Estimates for ideal, clean interfaces

At the ML-estimated r2SCAN+rVV10 level, a Pm-3m Ni3Ge(110)/Fd-3m C(111) stack (remark: this method failed a lab check: work of separation) shows a work per unit area to separate the interface into two free surfaces of 4.86 J/m^2.
According to ML-estimated r2SCAN+rVV10, the La(111)/ZrO2-terminated cubic perovskite-structured BaZrO3(001) interface (remark: this method failed a lab check: a work of adhesion's change between two substrates) has a reversible work per unit area to separate the interface into two free surfaces of 1.67 J/m^2.
At the ML-estimated r2SCAN+rVV10 level, a Pm-3m Pd3Sn(100)/P6/mmm LaCu2(10-11) stack shows a work per unit area to separate the interface into two free surfaces of 3.31 J/m^2.
At the ML-estimated r2SCAN+rVV10 level, an Im-3m Na(110)/P21/m V2O5(001) stack (remark: this method failed a lab check: work of separation) shows a work per unit area to separate the interface into two free surfaces of 2.89 J/m^2.
According to ML-estimated r2SCAN+rVV10, a Pm-3m Ti3AlN(100)/Fm-3m TiC(100) stack has a work per unit area to separate the interface into two free surfaces of 2.83 J/m^2.
According to ML-estimated r2SCAN+rVV10, a Fm-3m Pt(100)/Fm-3m DyH2(111) stack has a work per unit area to separate the interface into two free surfaces of 3.96 J/m^2.
According to ML-estimated r2SCAN+rVV10, Pmn21 Ag3PS4(100) on F-43m AgI(100) has a work per unit area to separate the interface into two free surfaces of 0.88 J/m^2.
According to ML-estimated r2SCAN+rVV10, a Fd-3m ScNi2(100)/I4/mmm Na4OI2(001) stack (remark: this method failed a lab check: work of separation) has a work per unit area to separate the interface into two free surfaces of 0.63 J/m^2.
According to ML-estimated r2SCAN+rVV10, a P-3m1 Ag2F(10-10)/P63/mmc Hf(0001) stack has a work per unit area to separate the interface into two free surfaces of 4.29 J/m^2.
According to ML-estimated r2SCAN+rVV10, a P3121 GaPO4(10-12)/I4/mmm Sr4As2O(001) stack has a work per unit area to separate the interface into two free surfaces of 1.79 J/m^2.
At the ML-estimated r2SCAN+rVV10 level, a P63mc ZnO(10-10)/R-3m NaRhO2(0001) stack shows a work per unit area to separate the interface into two free surfaces of 1.28 J/m^2.
According to ML-estimated r2SCAN+rVV10, a Pm-3m YAg(111)/I-4 Ti3Ge(110) stack has a work per unit area to separate the interface into two free surfaces of 2.35 J/m^2.
According to ML-estimated r2SCAN+rVV10, P4/mmm Sr2Nb5O9(001) on Cmcm TaB(111) has a work per unit area to separate the interface into two free surfaces of 1.84 J/m^2.
At the ML-estimated r2SCAN+rVV10 level, an I4/mmm In(101)/Fddd BaAu2P4(001) stack (remark: this method failed a lab check: work of separation) shows a work per unit area to separate the interface into two free surfaces of 1.16 J/m^2.
According to ML-estimated r2SCAN+rVV10, a Cmcm TaB(010)/F-43m ScAuSn(110) stack (remark: this method failed a lab check: work of separation) has a work per unit area to separate the interface into two free surfaces of 3.55 J/m^2.
According to ML-estimated r2SCAN+rVV10, a Fm-3m PbSe(110)/Pnma GeS(001) stack has a work per unit area to separate the interface into two free surfaces of 0.37 J/m^2.